A fitted model's guesses for real and hypothetical materials

ML-HSE06 run on SrCaLa8Si6O26(01-12) (P3), from the bulk band edges finished: valence band maximum below the vacuum level = 7.06 eV
ML-HSE06 run on Sr8SiSn7Te24(011) (F222), from the bulk band edges finished: valence band maximum below the vacuum level = 5.41 eV
ML-r²SCAN+rVV10 run on CsPbVSe4 (P-1), (-111) surface, from the bulk band edges finished: valence band maximum below the vacuum level = 5.26 eV
ML-r²SCAN+U run on InGa2F9(0001) (P-3m1), from the bulk band edges finished: valence band maximum below the vacuum level = 11.50 eV
ML-r²SCAN run on Na10O3Cl4 (I4/mmm), (001) surface, from the bulk band edges finished: valence band maximum below the vacuum level = 3.95 eV
ML-r²SCAN run on K2PaF7(10-1) (C2/c), from the bulk band edges finished: valence band maximum below the vacuum level = 8.46 eV
ML-r²SCAN run on NdGeSbO6(11-22) (P312), from the bulk band edges (remark: 4f levels left out) finished: valence band maximum below the vacuum level = 7.73 eV
ML-r²SCAN+rVV10 run on Ra2FeSbS5(001) (Pnma), from the bulk band edges finished: valence band maximum below the vacuum level = 5.00 eV
ML-r²SCAN run on Ca2SrB6O12 (R-3), (01-15) surface, from the bulk band edges finished: valence band maximum below the vacuum level = 6.97 eV
ML-HSE06 run on LiMg2NH2(210) (Pnma), from the bulk band edges finished: valence band maximum below the vacuum level = 4.99 eV
ML-r²SCAN run on Y2BiFeO7(121) (Imma), from the bulk band edges finished: valence band maximum below the vacuum level = 6.02 eV
ML-HSE06 run on La3Au3Sb4(100) (I-43d), from the bulk band edges finished: valence band maximum below the vacuum level = 4.39 eV